Machine-learning estimates, not calculations

Compound & Method & Remark & Work of separation [J/m²] \\
\hline
Pm-3m MgPd(111) on Pm-3m VTc(110) & ML-r2SCAN+rVV10 & - & 3.52 \\
stannite Ag$_2$ZnSnS$_4$(001) covered by tetragonal ZrAl$_3$(001) & ML-r2SCAN+rVV10 & this method failed a lab check: work of separation & 1.51 \\
sillenite Bi$_{12}$GeO$_{20}$(100) covered by chalcopyrite CuBS$_2$(101) & ML-r2SCAN+rVV10 & - & 0.78 \\
trigonal Sc$_2$C(0001) covered by tetragonal V$_5$Si$_3$(101) & ML-r2SCAN+rVV10 & - & 3.04 \\
rhombohedral CaGa$_2$As$_2$(11$\bar{2}$0) covered by tetragonal Nb$_{21}$S$_8$(100) & ML-r2SCAN+rVV10 & this method failed a lab check: work of separation & 2.15 \\
monoclinic LaVO$_4$(010) covered by trigonal TiTe$_2$(0001) & ML-r2SCAN+rVV10 & this method failed a lab check: work of separation & 0.25 \\
tetragonal Sr$_4$As$_2$O(001) covered by hexagonal LaZn$_5$(11$\bar{2}$1) & ML-r2SCAN+rVV10 & this method failed a lab check: work of separation & 1.4 \\
hexagonal LaZn$_5$(0001) covered by B2 HoMg(110) & ML-r2SCAN+rVV10 & - & 2.58 \\